Estimates, from a fitted model

# ML-estimated thermal conductivity k [W/(m K)]
Nb2As0.87S0.13C, 22.0
Mg0.8Zn0.2O, 9.6
Ge0.26S0.1Se0.9Sn0.74, 0.64
In3.2Tl0.8C3, 9.3
Hg15Mn2Se3Te14, 0.51
Cu3NbS1.9Se2.1, 2.89
Cd2Sb4SiSn, 2.50
As4NiSi3, 7.3
Ge0.98Mg0.02, 13.2
Cu0.68Ag0.3Ga0.95Al0.05Te2, 2.00
Ca2GeS4, 2.40
S3ZnZr (Pnma), 1.66
Ti2.5O0.5S4, 1.81
AgMg2Na4Sb3, 1.18
Ca12CoN6P3, 2.47
Mg2Ge0.7Si0.3 (Fm-3m), 3.79